Estimates for ideal, clean interfaces

cubic TiRu(100) on top of cubic Ta3Al2C(100) / surrogate r2SCAN+rVV10 / work per unit area to separate the interface into two free surfaces 5.4 J/m2
cubic CaS(100) on top of tetragonal Ba4As2O(001) / surrogate r2SCAN+rVV10 / work per unit area to separate the interface into two free surfaces 0.49 J/m2
monoclinic NbAs2(10-1) on top of NaTl-type LiGa(100) / surrogate r2SCAN+rVV10 / work per unit area to separate the interface into two free surfaces 1.54 J/m2
hexagonal ZrB2(0001) on top of cubic TiC(100) / surrogate r2SCAN+rVV10 / work per unit area to separate the interface into two free surfaces 3.93 J/m2
film of Fe(110) on LaGaO3(100) (orthorhombic perovskite type) / surrogate r2SCAN+rVV10 (remark: this method failed a lab check: a work of adhesion's change between two substrates) / reversible work per unit area to separate the interface into two free surfaces 1.83 J/m2
TaN(10-10) [P-6m2] on top of tetragonal YPO4(100) / surrogate r2SCAN+rVV10 (remark: this method failed a lab check: work of separation) / work per unit area to separate the interface into two free surfaces 0.63 J/m2
tetragonal BaNb4O6(100) on top of tetragonal Fe2B(101) / surrogate r2SCAN+rVV10 / work per unit area to separate the interface into two free surfaces 3.46 J/m2
C2/c Pd5B2(100) on R-3m Sr3V2O8(01-12) / surrogate r2SCAN+rVV10 (remark: this method failed a lab check: work of separation) / work per unit area to separate the interface into two free surfaces 0.89 J/m2
cubic ScB12(100) on top of tetragonal Cr5B3(001) / surrogate r2SCAN+rVV10 / work per unit area to separate the interface into two free surfaces 6.18 J/m2
Pm-3n Mo3Ge(100) on Pnnm CrB4(101) / surrogate r2SCAN+rVV10 / work per unit area to separate the interface into two free surfaces 3.81 J/m2
β-W(100) on top of 4H-CdBr2(0001) [4H polytype] / surrogate r2SCAN+rVV10 (remark: this method failed a lab check: work of separation) / work per unit area to separate the interface into two free surfaces 0.63 J/m2
α-Ga(001) on top of cubic GaAs(110) / surrogate r2SCAN+rVV10 (remark: this method failed a lab check: work of separation) / work per unit area to separate the interface into two free surfaces 0.92 J/m2
film of Al3Sc(111) on Mo5Si3(101) (W5Si3 type) / surrogate r2SCAN+rVV10 (remark: this method has passed no lab check, and failed one on pairs that react) / reversible work per unit area to separate the interface into two free surfaces 3.36 J/m2
Pm-3m SrMg(100) on C2/m TaAs2(20-1) / surrogate r2SCAN+rVV10 / work per unit area to separate the interface into two free surfaces 2.15 J/m2
cubic SrMg(110) on top of TaN(11-20) [P-6m2] / surrogate r2SCAN+rVV10 / work per unit area to separate the interface into two free surfaces 2.31 J/m2
P-6m2 MoP(0001) on P63/mmc Cr2AlC(10-10) / surrogate r2SCAN+rVV10 / work per unit area to separate the interface into two free surfaces 3.17 J/m2
trigonal Si3N4(10-10) on top of C-type Pr2O3(110) / surrogate r2SCAN+rVV10 / work per unit area to separate the interface into two free surfaces 2.46 J/m2
tetragonal Zr9S2(001) on top of cubic MgPd(100) / surrogate r2SCAN+rVV10 / work per unit area to separate the interface into two free surfaces 3.94 J/m2
tetragonal V3B2(100) on top of rhombohedral La4Ti3O12(01-12) / surrogate r2SCAN+rVV10 (remark: this method failed a lab check: work of separation) / work per unit area to separate the interface into two free surfaces 2.37 J/m2
film of Ni(001) on VC(110) (rock salt type) / surrogate r2SCAN+rVV10 (remark: this method has passed no lab check, and failed one on pairs that react) / reversible work per unit area to separate the interface into two free surfaces 4.82 J/m2
orthorhombic Sr2Nb2O7(010) on top of PuBr3-type DyCl3(001) / surrogate r2SCAN+rVV10 / work per unit area to separate the interface into two free surfaces 0.28 J/m2
Immm Nb3B4(001) on P63/mmc Re(10-10) / surrogate r2SCAN+rVV10 / work per unit area to separate the interface into two free surfaces 4.91 J/m2
delafossite PtCoO2(0001) on top of cubic Fe(111) / surrogate r2SCAN+rVV10 / work per unit area to separate the interface into two free surfaces 5.32 J/m2
rock-salt LaBi(100) on top of orthorhombic Ag3Sn(001) / surrogate r2SCAN+rVV10 / work per unit area to separate the interface into two free surfaces 1.19 J/m2
hexagonal NiSb(0001) on top of trigonal AgScSe2(10-10) / surrogate r2SCAN+rVV10 (remark: this method failed a lab check: work of separation) / work per unit area to separate the interface into two free surfaces 2.09 J/m2
tetragonal Nb5Ge3(110) on top of monoclinic Lu2WO6(101) / surrogate r2SCAN+rVV10 (remark: this method failed a lab check: work of separation) / work per unit area to separate the interface into two free surfaces 2.39 J/m2
P63/mmc Ru(0001) on Fm-3m InTe(100) / surrogate r2SCAN+rVV10 / work per unit area to separate the interface into two free surfaces 2.18 J/m2
Cmcm BaPd(010) on Pnma SrCaGe(001) / surrogate r2SCAN+rVV10 (remark: this method failed a lab check: work of separation) / work per unit area to separate the interface into two free surfaces 0.75 J/m2
TiN(001) on PtSi(210) (MnP structure) / surrogate r2SCAN+rVV10 (remark: this method has passed no lab check, and failed one on pairs that react) / reversible work per unit area to separate the interface into two free surfaces 1.62 J/m2
monoclinic TaON(100) on top of hexagonal AlN(11-20) / surrogate r2SCAN+rVV10 / work per unit area to separate the interface into two free surfaces 3.34 J/m2
Pnma Ca2Ge(100) on F-43m InSb(100) / surrogate r2SCAN+rVV10 / work per unit area to separate the interface into two free surfaces 1.2 J/m2
tetragonal Ni3P(110) on top of rutile RuO2(100) / surrogate r2SCAN+rVV10 / work per unit area to separate the interface into two free surfaces 1.67 J/m2